Formula; Functional; Interface dipole (ID) [eV]
CsAuCl₃(100) [I4/mmm] on top of CuInTe₂(001) [I-42d], lattice match 2; ML-r²SCAN+rVV10; 0.0
Li₂O(111) [Fm-3m] on top of V₂O₅(001) [P2₁/m]; ML-r²SCAN+rVV10; -2.9
Ta(110) [Im-3m] on top of K₂PtCl₄(111) [P4/mmm]; ML-r²SCAN+rVV10; 0.9
DyCl₃(001) [Cmcm] on top of NaLuS₂(10-14) [R-3m]; ML-r²SCAN+rVV10; 0.2
Cmce BaB2Se6(001) on Fd-3m ZnRh2O4(110); ML-r²SCAN+rVV10; -0.2
P63/mmc Zr(0001) on C2/c CaAl4O7(100); ML-r²SCAN+rVV10; 2.2
AgYTe₂(100) [P-42₁m] on top of LiCl(100) [Fm-3m]; ML-r²SCAN+rVV10; 0.0
Tc(0001) [P6₃/mmc] on top of TaON(100) [P2₁/c]; ML-r²SCAN+rVV10; -0.4
Ba₂MgWO₆(100) [Fm-3m] on top of SiC(100) [F-43m]; ML-r²SCAN+rVV10; -2.8
MgTi₂O₅(001) [Cmcm] on top of Cu₂O(110) [Pn-3m]; ML-r²SCAN+rVV10; -0.5
W₂C(101) [Pbcn] on top of MgB₄(100) [Pnma]; ML-r²SCAN+rVV10; 0.8
PbTiO₃(100) [P4mm] on top of Cu₂S(102) [P4₃2₁2]; ML-r²SCAN+rVV10; -0.7
P63mc ZnO(0001)A on I-42m Cu2CdSnTe4(001); ML-r²SCAN+rVV10; 0.3
Sc₂C(01-11) [P-3m1] on top of BaTiO₃(010) [Amm2]; ML-r²SCAN+rVV10; -0.3
TiGe₂(001) [Fddd] on top of SrCl₂(111) [Fm-3m]; ML-r²SCAN+rVV10; 0.4
CdSiAs₂(110) [I-42d] on top of Ba₂In₂O₅(100) [Ima2]; ML-r²SCAN+rVV10; 0.5